Properties predicted by machine learning for possibly hypothetical materials (not calculations).

| compound | symmetry | functional | remark | result |
|---|---|---|---|---|
| Y₇Mg₆Zr₂Zn₅ | Pmm2 | ML-DFT (r2SCAN) | - | shear wave velocity 2.48 km s⁻¹ |
| Nd₃Al₅O₁₂ | Ia3̄d | ML-DD-r2SCANH with spin-orbit coupling | 4f levels left out | difference between the lowest direct and fundamental band gaps (E_dir − Eg) in DD-r2SCANH 0.000 eV |